Values estimated by a neural network for real and hypothetical materials

We ran ML-HSE06 on Ag2B2O7 (P6322, no. 182) and found that its ion-clamped dielectric constant is 7.39.
We ran ML-r2SCAN+rVV10 with HSE06 band edges on monolayer MoSi2N4 on HfTe2 (remark: this method failed a lab check) and found that its Ec − EF at the interface is 1.24 eV.
We ran ML-HSE06 on AlVO3 (R32, no. 155) and found that its estimated band gap Eg is 2.80 eV.
We ran ML-HSE06 on ZnCd2In2FeF15 (C2, no. 5) and found that its static dielectric constant is 7.5.
We ran ML-HSE06 on TcI3 (C2/m, no. 12) and found that its estimated band gap Eg is 1.13 eV.
We ran ML-HSE06 on Zn9Be6O4N7F (P1, no. 1) and found that its formation energy is -1.14 eV atom⁻¹.
We ran ML-r2SCAN with HSE06 band edges on N replacing O in CaC2O4 (Pmna, no. 53) (remark: further charges may be stable) and found that its trap level Et − Ev (1-/0) is 3.16 eV.
We ran ML-r2SCAN+rVV10 on CuZn(110)/BaSO4(100) (baryte structure) (remark: this method failed a lab check) and found that its ideal work of separation is 0.42 J m⁻².
When Sc3Au3Sb4 (I-43d, no. 220) is calculated with ML-r²SCAN, the effective mass of a hole (m*h) is 1.29 m₀.
When single-layer WSe2/NbSe2 is calculated with ML-r2SCAN+rVV10, the unrelaxed work of separation W_sep is 0.32 J m⁻².
We ran ML-r2SCAN+rVV10 with HSE06 band edges on a Cl interstitial in LiCl·2H2O (P21/c, no. 14) (remark: further charges may be stable) and found that its trap level Et − Ev (1-/0) is 2.48 eV.
We ran ML-r²SCAN on Cs2Sc2VO2F9 (P1, no. 1) and found that its conduction-band effective mass is 30 m₀.
When a Ti2Pd contact to c-BN(001) is calculated with ML-r²SCAN, the interface energy E_int is 2.29 J m⁻².
We ran ML-r²SCAN on the (10-10) surface of CuBe3 (P63/mmc) and found that its O adsorption energy (r2SCAN) is -1.71 eV.
When Mg3Bi2S6 (C2/m, no. 12) is calculated with ML-r²SCAN, the ε_elec from r2SCAN is 7.92.
When a-SnLaON (30.4 at.% Sn, 4.5 at.% La, 59.8 at.% O and 5.2 at.% N) is calculated with ML-r2SCAN+rVV10 (remark: a learned potential made the glass), the E_form is -1.88 eV atom⁻¹.
When ordered CaGa0.5Al0.5 (R3m, no. 160) is calculated with ML-r2SCAN+rVV10, the Drude plasma energy ħΩ_p is 3.39 eV.
We ran ML-r2SCAN+U on AgPdCrF6 (Imm2, no. 44) and found that its conduction-band effective mass is 4.8 m₀.
We ran ML-r²SCAN on Ag7Nb(SeO4)6 (R-3) and found that its conduction-band effective mass is 0.87 m₀.
We ran ML-r²SCAN on a neutral vacant O site in Cu13Ru3Nb9O36 (P1, no. 1) (O-rich growth conditions) and found that its defect formation energy is 3.59 eV.
When Mg replacing Te in SbSiTe3 (R-3, no. 148) is calculated with ML-r2SCAN+rVV10 with HSE06 band edges (remark: further charges may be stable), the trap level Et − Ev (1-/0) is 0.31 eV.
When Mg25Al2O28 (C2/m) is calculated with ML-r²SCAN, the B0 is 167 GPa.
We ran ML-r2SCAN+rVV10 on monolayer ZrNCl on TiTe2 and found that its unrelaxed work of separation W_sep is 0.22 J m⁻².
When Au replacing Zn in ZnGeAs2 (I-42d, no. 122) (in the growth limit that most favours this defect) is calculated with ML-r2SCAN with HSE06 band edges (remark: further charges may be stable), the energy of defect formation with the Fermi level at the gap centre is 0.77 eV.